Predictions of a model fitted to DFT for possibly hypothetical materials (not simulated directly)

We ran ML-r2SCAN+rVV10 with HSE06 band edges on the Au(111)–PtTe2 monolayer interface (remark: this method failed a lab check) and found that its n-type SBH is 0.74 eV.